{"compound": "Mn3InSbO7", "space_group": "I4mm", "method": "ML-hybrid DFT (HSE06)", "predicted energy band gap [eV]": 1.0}
{"compound": "Cs2TiTeS2", "space_group": "Cmcm", "method": "ML-hybrid DFT (HSE06)", "predicted energy band gap [eV]": 1.7}
{"compound": "Y8Te3Pb2S3", "space_group": "Pm-3m", "method": "ML-hybrid DFT (HSE06)", "predicted energy band gap [eV]": 0.0}
{"compound": "BaSr7Ni3Co5O24", "space_group": "Cm", "method": "ML-hybrid DFT (HSE06)", "predicted energy band gap [eV]": 0.0}
{"compound": "K30CoCrO32 (potassium cobalt chromium oxide)", "space_group": "P4/mmm", "method": "ML-hybrid DFT (HSE06)", "predicted energy band gap [eV]": 1.7}
{"compound": "Ti2PH8N5O3", "space_group": "P21/c", "method": "ML-hybrid DFT (HSE06)", "predicted energy band gap [eV]": 3.0}
{"compound": "Nb9Se11 (niobium selenide)", "space_group": "Cmcm", "method": "ML-hybrid DFT (HSE06)", "predicted energy band gap [eV]": 0.0}
{"compound": "Th2VO5 (thorium vanadium oxide)", "space_group": "Cmcm", "method": "ML-hybrid DFT (HSE06)", "predicted energy band gap [eV]": 2.4}